Estimates, from a fitted model

# ML-estimated band gap [eV]; ML-estimated elastic modulus [GPa]
SbGa2Se4: 1.74 42.4
Rb1.9Na0.1FeH2C5N6O2: 3.43 25.9
Ga2SiTe3: 1.10 36.4
BaK2GeSe4: 2.77 29.8
Sn0.3Ca0.7Se: 1.86 73
Lu0.35Ho0.65VO4: 3.67 142
Rb2Zn0.2Cd4.8Sb4 [Cmcm, No. 63]: 0.38 29.6
Co3H12PdC12N20: 3.21 30.5
K2GeCl0.48I5.52: 1.42 13.5
ZnAs1.5P0.5: 1.21 88
K1.95Cs0.05PdCl4: 1.89 19.8
SbPPtO6: 2.41 116
YAgGeS4: 2.61 59
Sr3HfMgO6: 5.18 175
KPrZnTe3 [Cmcm, No. 63]: 1.72 32.5
Ce2CrFeO6: 1.53 196
K0.82Sb1.18Se0.003: 0.73 21.8
Te3W2S4Br8O2: 1.57 20.5
Y9Zn2Ga7S26: 2.84 77
Cs3In3V4O16: 2.97 73
Ca2GdInSe5 [Cmc21]: 2.25 60
Cu2Zn0.18Cd0.82SnS4: 1.38 68
BaSrSeF: 2.62 61
La4Ti(SeO)4: 0.51 92